ML estimates for real and hypothetical materials (not calculations).

Crystal	Space group	Theory	Stiffness matrix element C33 [GPa]
Yb2RuB6	Pbam	ML-r2SCAN	398
CaTbGe2Au12	Cmc2_1	ML-r2SCAN	145